# Surrogate-model predictions for possibly hypothetical materials

Compound, Symmetry, Functional, Product of electrical resistivity ρ and carrier mean free path λ [×10⁻¹⁶ Ω m²]
TbNi2Ge2, I4/mmm, ML-DFT-r2SCAN, 10.4